Machine-learning estimates, not calculations

- Pm-3m LaMg(110) on Cmce CoGe2(110): surrogate r2SCAN+rVV10 ideal work of separation (W_sep) 2.73 J/m2
- YPt3(111) deposited on SnF4(001): surrogate r2SCAN+rVV10 (remark: this method failed a lab check: work of separation) ideal work of separation (W_sep) 0.93 J/m2
- Zr2Ni(110) deposited on TlBiTe2(0001): surrogate r2SCAN+rVV10 (remark: this method failed a lab check: work of separation) ideal work of separation (W_sep) 2.06 J/m2
- Li(110) deposited on SnTe(100): surrogate r2SCAN+rVV10 (remark: this method failed a lab check: work of separation) ideal work of separation (W_sep) 1.26 J/m2
- NiF2(100) deposited on K2PdCl4(100): surrogate r2SCAN+rVV10 ideal work of separation (W_sep) 0.2 J/m2
- Sn(100) deposited on As2Te3(201): surrogate r2SCAN+rVV10 (remark: this method failed a lab check: work of separation) ideal work of separation (W_sep) 0.4 J/m2
- SnO(001) deposited on MgO(100): surrogate r2SCAN+rVV10 ideal work of separation (W_sep) 0.31 J/m2
- Pnma LaGaO3(001) on P63mc GaN(11-20): surrogate r2SCAN+rVV10 ideal work of separation (W_sep) 1.61 J/m2
- WSi2(001) deposited on CoSi2(111): surrogate r2SCAN+rVV10 ideal work of separation (W_sep) 3.22 J/m2
- Ti2O(01-11) deposited on RbNdSe2(10-11): surrogate r2SCAN+rVV10 (remark: this method failed a lab check: work of separation) ideal work of separation (W_sep) 0.93 J/m2
- IrSi(011) deposited on LaOF(001): surrogate r2SCAN+rVV10 (remark: this method failed a lab check: work of separation) ideal work of separation (W_sep) 0.99 J/m2
- Al(111) deposited on Hf3AlN(010): surrogate r2SCAN+rVV10 ideal work of separation (W_sep) 3.39 J/m2
- Ti5Si3(0001) deposited on NiTe2(0001): surrogate r2SCAN+rVV10 ideal work of separation (W_sep) 2.36 J/m2
- Pm-3m PdCu3(100) on Pnma CaSnO3(010): surrogate r2SCAN+rVV10 (remark: this method failed a lab check: work of separation) ideal work of separation (W_sep) 1.87 J/m2
- NdCd(111) deposited on Ni3C(11-23): surrogate r2SCAN+rVV10 ideal work of separation (W_sep) 3.39 J/m2
- Sr(111) on top of MgO(110) (rock salt structure): surrogate r2SCAN+rVV10 (remark: this method failed a lab check: a work of adhesion's change between two substrates) separation work 1.48 J/m2